Surrogate-model predictions

compound	functional	remark	work of separation [J/m²]
I4/mcm CuAl2(211) on Pm-3m HoTl(100)	ML-predicted r2SCAN+rVV10	-	2.71
Ba3SnO(100) on Ho(10-10)	ML-predicted r2SCAN+rVV10	-	1.47
Y2BiO2(103) on VH2(111)	ML-predicted r2SCAN+rVV10	-	1.18
CeO2(111) on Ag2ZnSiS4(010)	ML-predicted r2SCAN+rVV10	-	0.77
NbRu(111) on Li2PdO2(001)	ML-predicted r2SCAN+rVV10	this method failed a lab check: work of separation	2.34
TiRe(100) on BaGeF6(11-20)	ML-predicted r2SCAN+rVV10	this method failed a lab check: work of separation	0.85
RbCaF3(100) on XeF2(101)	ML-predicted r2SCAN+rVV10	-	0.25
Pm-3n Nb3Pt(110) on P4/mbm Hf3Ge2(110)	ML-predicted r2SCAN+rVV10	-	4.63
Co2FeSi(100) on TaC(100)	ML-predicted r2SCAN+rVV10	-	3.59
I4/mmm K2MgH4(001) on F-43m AlP(100)	ML-predicted r2SCAN+rVV10	-	1
NbSe2(0001) on TiRe(111)	ML-predicted r2SCAN+rVV10	-	2.51
Rb2S(111) on cubic HfO2(111)	ML-predicted r2SCAN+rVV10	-	0.29
P-3m1 Ti2O(01-11) on P63/mmc NiSb(10-11)	ML-predicted r2SCAN+rVV10	-	2.88
P63/mmc Tb(10-10) on P63/mmc CuAlO2(10-10)	ML-predicted r2SCAN+rVV10	this method failed a lab check: work of separation	2.07
C2/m NbAs2(20-1) on Pbam Y4C5(010)	ML-predicted r2SCAN+rVV10	-	2.3
HfSi(001) on TaSb2(001)	ML-predicted r2SCAN+rVV10	-	2.71
V(110) on Ta-ended TaN(0001) (ε-TaN structure)	ML-predicted r2SCAN+rVV10	this method has passed no lab check, and failed one on pairs that react	5.52
KHoS2(10-14) on ThO2(110)	ML-predicted r2SCAN+rVV10	-	1.19
ZrO2(101) (tetragonal zirconia structure) with a Ce(111) overlayer	ML-predicted r2SCAN+rVV10	this method failed a lab check: a work of adhesion's change between two substrates	1.72
Fe2B(211) on NiAl(110)	ML-predicted r2SCAN+rVV10	-	3.63
P63/mmc NbSe2(0001) on I4/mmm Gd2BiO2(103)	ML-predicted r2SCAN+rVV10	-	1.06
C2/m MgV2O6(10-1) on P42/nmc HfO2(001)	ML-predicted r2SCAN+rVV10	-	1.11
R-3m CuAlO2(11-20) on P63/mmc MoS2(0001)	ML-predicted r2SCAN+rVV10	-	0.52
NbAu2(10-10) on Zr3O(10-11)	ML-predicted r2SCAN+rVV10	-	3.87